Estimates, from a fitted model

# ML-estimated Debye temperature θ_D [K]
NdCu3Ta4O12 is 414
Pr<sub>4</sub>RhGe [F-43m] is 184
Zr5Ge2.2Ru0.8 is 314
Pr0.98In0.81Te0.3025Se0.9075 is 211
Lu2Cu2Te [P4/mbm] is 206
Nb<sub>0.7</sub>Zr<sub>0.3</sub> is 210
BaCu<sub>2</sub>MnSe<sub>4</sub> is 199
ScGa<sub>2</sub>Pd is 332